# Values estimated by a neural network

Formula; Symmetry; Method; Remark; Result
bilayer of FeCl₂; -; ML-r²SCAN+rVV10; this method failed a lab check; ideal work of separation 0.207 J m-2
Sb₁₂AgSc₃; #59; ML-r2SCAN meta-GGA; -; estimated energy band gap 0.00 eV